Machine-learning estimates, not calculations

Compound  Method  Remark  Work of separation [J/m²]
tetragonal Fe2B(101) on tetragonal Ta2Ni(101)  ML-estimated r2SCAN+rVV10  -  5.06
tetragonal Ta2B(001) on cubic ScF3(100)  ML-estimated r2SCAN+rVV10  this method failed a lab check: work of separation  1.03